compound & functional & conduction band step from the substrate to the film [eV] \\
\hline
P-4m2 AlGaAs2(100) [zincblende (110)] on I4/mcm SrS2(112) & ML-r2SCAN+rVV10 with HSE06 band edges & -0.17 \\
cubic ZnS(100)/CaMoO₄(001) heterostructure & ML-r2SCAN+rVV10 with HSE06 band edges & 1.51 \\
Al₄CO₄(010)/CuCl(110) heterostructure & ML-r2SCAN+rVV10 with HSE06 band edges & 0.54 \\
AgCuS(010)/CaHI(001) heterostructure & ML-r2SCAN+rVV10 with HSE06 band edges & -1.86 \\
SrCaGe(101)/LaVO₄(010) heterostructure & ML-r2SCAN+rVV10 with HSE06 band edges & -0.04 \\
V₂MoO₈(010)/Al₅C₃N(0001) heterostructure & ML-r2SCAN+rVV10 with HSE06 band edges & -1.72 \\
CsS(010)/SnS₂(0001) heterostructure & ML-r2SCAN+rVV10 with HSE06 band edges & 2.12 \\
AlN(0001)A/tetragonal PbTiO₃(100) heterostructure & ML-r2SCAN+rVV10 with HSE06 band edges & 2.52 \\
trigonal SiO₂(101̄0)/SrHCl(001) heterostructure & ML-r2SCAN+rVV10 with HSE06 band edges & 0.46 \\
Ba₂ZnSb₂(010)/BaTe(100) heterostructure & ML-r2SCAN+rVV10 with HSE06 band edges & -0.10 \\
Bi₄Si₃O₁₂(110)/LuNiSb(100) heterostructure & ML-r2SCAN+rVV10 with HSE06 band edges & 1.24 \\
hexagonal MoS₂(0001)/PdSe(110) heterostructure & ML-r2SCAN+rVV10 with HSE06 band edges & 0.74 \\